Learned estimates of DFT results (not simulated directly)

| formula | functional | remark | valence band offset E<sub>v</sub>(GaAs<sub>0.4375</sub>Sb<sub>0.5625</sub>) − E<sub>v</sub>(In<sub>0.375</sub>Ga<sub>0.625</sub>As<sub>0.5625</sub>Sb<sub>0.4375</sub>) [eV] |
|---|---|---|---|
| interface of GaSb<sub>0.5625</sub>As<sub>0.4375</sub> with In<sub>0.375</sub>Ga<sub>0.625</sub>As<sub>0.5625</sub>Sb<sub>0.4375</sub> on InP(001) | ML-HSE06 + spin-orbit coupling | this method failed a lab check | -0.04 |